Estimates, from a fitted model

For each compound: ML-estimated static dielectric constant; ML-estimated formation enthalpy [eV/atom]
BaSi<sub>2</sub>PbSe<sub>6</sub> | 18.0 -0.94
CaTa1.64Nb2.36O11 | 41.2 -3.09
Ca<sub>3</sub>PtO<sub>2</sub>(BO<sub>3</sub>)<sub>2</sub> (C2/m) | 9.9 -2.66
Pb<sub>0.5</sub>Sn<sub>0.5</sub>O<sub>2</sub> | 15.2 -1.41
YTiSbO6 | 17.9 -2.89
Sm<sub>2</sub>FeSe<sub>4</sub> | 18.6 -1.60
Sr<sub>2</sub>YW<sub>2</sub>AsO<sub>12</sub> | 13.0 -2.75
Ag<sub>0.1</sub>Cd<sub>0.9</sub>F<sub>2</sub> (Fm-3m) | 7.9 -2.33
Ca<sub>3</sub>NaNbO<sub>6</sub> | 17.1 -3.07
Na4Li2TiZr4O13 | 21.3 -3.06
Ag<sub>2</sub>BeSi<sub>2</sub>O<sub>6</sub> | 7.6 -2.29
Ba<sub>2</sub>Ho<sub>0.17</sub>Y<sub>0.83</sub>NbCe<sub>0.018</sub>O<sub>6.04</sub> | 42.8 -3.44
Sr2ZnIr2S7 | 11.1 -1.15
K<sub>4</sub>O<sub>22</sub>P<sub>2</sub>W<sub>5</sub> | 15.1 -2.37
Ba<sub>6</sub>Li<sub>2</sub>Nb<sub>2</sub>P<sub>2</sub>O<sub>17</sub> | 17.8 -3.13
Sr<sub>5</sub>Ta<sub>2.54</sub>Nb<sub>1.46</sub>O<sub>15</sub> | 33.8 -3.29
ordered GaTe<sub>0.5</sub>Se<sub>0.5</sub> | 10.3 -0.68
CuSc<sub>8</sub>Mg<sub>3</sub>O<sub>16</sub> | 12.9 -3.54
Sr<sub>2</sub>CaGe<sub>2</sub>Se<sub>7</sub> | 11.3 -1.32
Gd<sub>0.3</sub>Sm<sub>0.7</sub>ScO<sub>3</sub> | 24.3 -3.90
Ag<sub>0.8</sub>Na<sub>0.2</sub>I | 7.5 -0.53
CeTiReO<sub>6</sub> | 37.0 -2.87
Na2Se2O7 | 6.7 -1.23
YCa<sub>4</sub>Dy<sub>3</sub>O<sub>10</sub> | 18.7 -3.63
YBiO<sub>3.7</sub>I<sub>0.3</sub> | 25.0 -2.31
NbH3SO5 | 9.6 -1.59
KEuSi<sub>0.04</sub>Ge<sub>1.96</sub>O<sub>6</sub> | 9.7 -2.46
PTiNbO<sub>6</sub> | 36.5 -2.82
MnFeF5 | 8.3 -2.70
BeGeAs2 | 11.9 -0.21
Zn2NiMoO6 | 16.1 -1.76
ordered MgSe<sub>0.5</sub>S<sub>0.5</sub> | 14.2 -1.64